Surrogate-model predictions

Au on Si's site next to Cl on C's site in 3C-SiC in F-43m was studied in ML-predicted HSE06 (remark: shallow levels aren't counted), where its (0/-1) CTL above the VBM equals 2.08 eV.
Within estimated HSE06, Hf on Zr's site next to Se on O's site in monoclinic ZrO2 in P21/c (remark: shallow levels aren't counted) is found to have a (+4/+2) CTL above the VBM of 0.91 eV.